Surrogate-model predictions

{"formula": "α-Al2O3", "case": "mobile interstitial Zr [0]", "xc": "surrogate r2SCAN", "energy barrier for diffusion (excluding formation) [eV]": 2.27}
{"formula": "wurtzite AlN", "case": "Y on the Al site beside Mn on the Al site", "xc": "ML-HSE06", "binding energy with pair and constituents neutral [eV]": 0.21}
{"formula": "zinc-blende GaAs", "sg": "F-43m", "case": "extra Mn atom between lattice sites and the Be_Ga substitutional defect on neighbouring sites", "xc": "surrogate HSE06", "binding energy of the 0 complex [eV]": 0.59}
{"formula": "4H-SiC", "case": "extra Li atom between lattice sites paired with one C atom in place of a host Si atom at nearest-neighbour distance", "xc": "surrogate HSE06", "binding energy when E_F lies at mid-gap [eV]": 0.56}
{"formula": "wurtzite GaN", "sg": "P63mc", "case": "As_N substitution next to a copper interstitial", "xc": "estimated HSE06", "association energy for As_N(0) + Cu_i(+2) → As_N–Cu_i(+2) [eV]": 0.38}
{"formula": "diamond", "case": "+3 state of I interstitial", "xc": "ML-predicted r2SCAN", "diffusion barrier [eV]": 5.96}
{"formula": "monoclinic HfO2", "case": "Y_Hf-V_Hf complex", "xc": "surrogate HSE06", "energy gain upon Y_Hf(-1) + v_Hf(-4) → Y_Hf–v_Hf(-5) [eV]": -0.62}
{"formula": "alpha-quartz GeO2", "sg": "P3121", "case": "substitutional calcium on the germanium sublattice next to a gallium atom occupying a germanium site", "xc": "ML-estimated HSE06", "charge-conserving binding energy for Ca_Ge(0) + Ga_Ge(0) → Ca_Ge–Ga_Ge(0) [eV]": 1.6}
{"formula": "beta-Ga2O3", "sg": "C2/m", "case": "Si_Ga substitutional defect next to N at an interstitial site", "xc": "estimated HSE06", "remark": "shallow levels aren't counted", "position of the +2/+1 level above the VBM [eV]": 1.93}
{"formula": "Hf0.5Zr0.5O2 in hafnia's polar orthorhombic form, with Hf and Zr in alternate (001) planes", "case": "single Ga atom replacing O next to substitutional F on the O site", "xc": "ML-predicted HSE06", "remark": "shallow levels aren't counted", "thermodynamic +2/+1 level above the valence band [eV]": 2.82}
{"formula": "ZrO2", "case": "W on interstitial sites, q = 0, tetragonal", "xc": "surrogate HSE06", "rate-limiting migration barrier [eV]": 1.86}
{"formula": "α-quartz SiO2", "case": "P-on-O substitution immediately neighbouring interstitial H", "xc": "surrogate HSE06", "binding energy at E_F = the valence band's top [eV]": -1.26}